Machine-learning estimates, not calculations

When Sr(111) deposited on VC(110) is calculated with surrogate r2SCAN+rVV10 (remark: this method has passed no lab check, and failed one on pairs that react), the ideal work of separation (W$_{sep}$) is 2.63 J/m².
We ran surrogate r2SCAN+rVV10 on ScAl$_3$(110) on top of HgI$_2$(001) (remark: this method failed a lab check: work of separation) and found that its separation work is 1.42 J/m².
When cubic ZrO$_2$(110) on top of SnWO$_4$(010) is calculated with surrogate r2SCAN+rVV10, the separation work is 1.34 J/m².
When Fd-3m ZnAl2S4(100) on P-1 HfZrO4(001) [baddeleyite (001)] is calculated with surrogate r2SCAN+rVV10, the separation work is 1.47 J/m².